Estimated by a model fitted to DFT

Li(110) on NiSi2(110) (fluorite structure) by surrogate r2SCAN+rVV10 (remark: this method has passed no lab check, and failed one on pairs that react) => work of separation W_sep 2 J/m^2
Fm-3m La(111) on I4/mcm CuAl2(211) by surrogate r2SCAN+rVV10 => work of separation W_sep 2.6 J/m^2